Estimated by a model fitted to DFT

A vacancy–bromine defect pair (V_O–Br_O) in HfO₂ in Pca2₁, #29 was studied in ML-estimated HSE06 (remark: shallow levels aren't counted), where its transition level (+1/−1) below E_c equals 1.05 eV.

A vanadium substitutional on carbon neighboring a germanium substitutional on silicon in 4H-SiC was studied in estimated HSE06, where its complex binding energy (positive = bound) for n-type limit, E_F = E_c equals 0.17 eV.

Within surrogate HSE06, a zirconium–tantalum defect pair (Zr_Al–Ta_Al) in w-AlN is found to have a complex binding energy (positive = bound) for Ta_Al⁺² + Zr_Al⁺¹ → (Ta_Al–Zr_Al)⁺³ of -1 eV.

Within surrogate r2SCAN, vanadium interstitial migration in tetragonal ZrO₂ (q = +2) is found to have a migration barrier of 2.53 eV.